# Predictions of a model fitted to DFT

compound  symmetry  method  largest principal plasma frequency [eV]
Ba7Zn4Cu6Ni3  I4/mmm  ML-r²SCAN  2.81
Ba3Zn4Al2  C2/m  ML-r²SCAN  3.45
Y2AlGe  P2_1/m  ML-r²SCAN  4.28
Sr6La5Cu  Immm  ML-r²SCAN  1.90